La2V5Sb3 [P-3m1], (La_Sb + Sb_La) defect complex, charge: 0 | ML-r2SCAN meta-GGA | E_f (close antisite pair): 3.09 eV
glassy W76B16Al8 | ML-r2SCAN meta-GGA (remark: a learned potential made the glass; the modulus is about 15% above a fully relaxed glass's) | E-modulus: 242 GPa
Al2O3-SiO2-Li2O glass (molar ratio 52.9:34.7:12.4) | ML-r2SCAN with HSE06's shift (remark: a learned potential made the glass; this method failed a lab check) | predicted Tauc gap: 5.92 eV
La2GeAl3 [P-6m2] | ML-r2SCAN meta-GGA | incompressibility: 71 GPa
B14H10ClLi3Pt [C2/c] | ML-HSE06 hybrid DFT | predicted energy gap: 3.44 eV
Cu2VSr3 [Immm], (001) surface | ML-r2SCAN+rVV10 | work function: 2.67 eV
YMg2Bi2 [P-3m1] | ML-r2SCAN+rVV10 | predicted energy gap: 0.00 eV
ordered Ga2Ge0.25Si1.75O7 [P1], V(O)^0, μ_O at the O-rich limit | ML-r2SCAN meta-GGA | formation enthalpy: 4.07 eV